Surrogate-model predictions

At the ML-r²SCAN+rVV10 level, CuAu3(111) deposited on LaGa2(0001) shows a work of separation per unit area of 2.72 J/m^2.